Eu3Co3Te4I4 (R-3m) by ML-r2SCAN+rVV10 (remark: without LO-TO splitting) => top zone-centre optical mode 208 cm⁻¹
PdSb₂O₆ (#162) by ML-PBEsol+U (remark: without LO-TO splitting) => top zone-centre optical mode 660 cm⁻¹
FrAlBr₄ (#62) by ML-r2SCAN+rVV10 (remark: without LO-TO splitting) => top zone-centre optical mode 431 cm⁻¹
Y₂SO₆ (#150) by ML-r2SCAN (remark: without LO-TO splitting) => top zone-centre optical mode 972 cm⁻¹
ordered LiVSe₀.₅S₁.₅ (#156) by ML-r2SCAN (remark: without LO-TO splitting) => top zone-centre optical mode 422 cm⁻¹
Th₂Co₃ (#64) by ML-r2SCAN (remark: without LO-TO splitting) => top zone-centre optical mode 213 cm⁻¹
C₁₉H₂₀O (#36) by ML-r2SCAN (remark: without LO-TO splitting) => top zone-centre optical mode 3159 cm⁻¹
NaAg₃W₂O₈ (#4) by ML-r2SCANh (remark: without LO-TO splitting) => top zone-centre optical mode 940 cm⁻¹
Ti₂CN (#129) by ML-r2SCAN (remark: without LO-TO splitting) => top zone-centre optical mode 719 cm⁻¹
YTc2B2C (I4/mmm) by ML-r2SCAN (remark: without LO-TO splitting) => top zone-centre optical mode 1070 cm⁻¹
Sr₂LaRuO₆ (#148) by ML-r2SCAN+U (remark: without LO-TO splitting) => top zone-centre optical mode 732 cm⁻¹
BeAl₂GeO₆ (#62) by ML-HSE06 (remark: without LO-TO splitting) => top zone-centre optical mode 967 cm⁻¹